Q: What does ML-r2SCAN+rVV10 give for amorphous Ti0.33Ge0.25As0.27Sb0.15 (remark: a learned potential made the glass)?
A: The ΔE_f is -0.26 eV atom⁻¹.

Task: estimate the ML-r2SCAN+rVV10 result for amorphous In59Ge26Sb15 oxide (remark: a learned potential made the glass).
Answer: ΔE_f -1.75 eV atom⁻¹

Q: What does ML-r2SCAN+rVV10 give for amorphous Zn23Te52S25 (remark: a learned potential made the glass)?
A: The ΔE_f is -0.21 eV atom⁻¹.

Task: estimate the ML-r2SCAN+rVV10 result for amorphous Zr0.14Ge0.07Sb0.07Se0.72 (remark: a learned potential made the glass).
Answer: ΔE_f -0.47 eV atom⁻¹

Q: What does ML-r2SCAN+rVV10 give for amorphous In0.13Ge0.08Se0.79 (remark: a learned potential made the glass)?
A: The ΔE_f is -0.18 eV atom⁻¹.

Task: estimate the ML-r2SCAN+rVV10 result for amorphous Ge0.29Sb0.08Se0.63 (remark: a learned potential made the glass).
Answer: ΔE_f -0.19 eV atom⁻¹

Task: estimate the ML-r2SCAN+rVV10 result for amorphous SiAlOxNy (Si:Al = 68:32, O:N = 60:40) (remark: a learned potential made the glass).
Answer: ΔE_f -2.19 eV atom⁻¹

Task: estimate the ML-r2SCAN+rVV10 result for amorphous Si–H (66 at.% Si and 34 at.% H, ρ = 1.960 g/cm³) (remark: a learned potential made the glass).
Answer: ΔE_f 0.20 eV atom⁻¹

Q: What does ML-DFT (r2SCAN) give for amorphous W28Al26B25Mo21 (remark: a learned potential made the glass)?
A: The ΔE_f is 0.01 eV atom⁻¹.

Task: estimate the ML-r2SCAN+rVV10 result for amorphous AlSiBOxNy (Al:Si:B = 74:18:8, O:N = 55:45) (remark: a learned potential made the glass).
Answer: ΔE_f -2.22 eV atom⁻¹

Task: estimate the ML-r2SCAN+rVV10 result for amorphous In0.66Al0.3Ti0.04O1.52 (remark: a learned potential made the glass).
Answer: ΔE_f -2.27 eV atom⁻¹

Task: estimate the ML-r2SCAN+rVV10 result for amorphous Ni62Al38 oxide (remark: a learned potential made the glass).
Answer: ΔE_f -2.29 eV atom⁻¹

Task: estimate the ML-r2SCAN+rVV10 result for amorphous Ta0.21Ge0.2Te0.34Se0.25 (remark: a learned potential made the glass).
Answer: ΔE_f -0.32 eV atom⁻¹

Task: estimate the ML-r2SCAN+rVV10 result for amorphous Ge40As9Ba40Se11 (remark: a learned potential made the glass).
Answer: ΔE_f -0.87 eV atom⁻¹

Q: What does ML-r2SCAN+rVV10 give for amorphous InScZrOxNy (In:Sc:Zr = 42:39:19, O:N = 89:11) (remark: a learned potential made the glass)?
A: The ΔE_f is -2.75 eV atom⁻¹.

Task: estimate the ML-r2SCAN+rVV10 result for amorphous In0.29Si0.45Te0.26 (remark: a learned potential made the glass).
Answer: ΔE_f 0.00 eV atom⁻¹